Values estimated by a neural network for possibly hypothetical materials (not simulated directly)

| crystal | functional | result |
|---|---|---|
| P-3m1 BaMg2As2(0001) covered by R-3c LaAlO3(01-12), coincidence cell 2 | ML-r2SCAN+rVV10 with HSE06 band edges | valence band lineup (LaAlO3 measured from BaMg2As2) -2.43 eV |
| R-3m B6P(0001) covered by Pnnm OsAs2(010) | ML-r2SCAN+rVV10 with HSE06 band edges | valence band lineup (OsAs2 measured from B6P) 0.82 eV |
| Pnma LaInO3(100) on Fm-3m KBr(110) | ML-r2SCAN+rVV10 with HSE06 band edges | valence band lineup (LaInO3 measured from KBr) 0.58 eV |
| Fm-3m Li2O(111) on Pmc21 ScGaN2(010) [wurtzite (10-10)] | ML-r2SCAN+rVV10 with HSE06 band edges | valence band lineup (Li2O measured from ScGaN2) -1.58 eV |
| Fm-3m Mg2Sn(111) covered by R-3m Sb2Te3(0001) | ML-r2SCAN+rVV10 with HSE06 band edges | valence band lineup (Sb2Te3 measured from Mg2Sn) -0.70 eV |
| C2/c ZrW2O8(001) covered by I4_1/amd YVO4(100) | ML-r2SCAN+rVV10 with HSE06 band edges | valence band lineup (YVO4 measured from ZrW2O8) 0.25 eV |
| Fm-3m PbTe(111) on I-42d SiO2(001) | ML-r2SCAN+rVV10 with HSE06 band edges | valence band lineup (PbTe measured from SiO2) 4.15 eV |
| Fd-3m ZnGa2O4(100) covered by P6_3/mmc WS2(0001) | ML-r2SCAN+rVV10 with HSE06 band edges | valence band lineup (WS2 measured from ZnGa2O4) 3.20 eV |